Estimated by a model fitted to DFT

Q: What does ML-r²SCAN+rVV10 give for cubic TaIr₃(100) on top of cubic ZnSe(100) (remark: this method failed a lab check: work of separation)?
A: The W_sep is 2.8 J/m².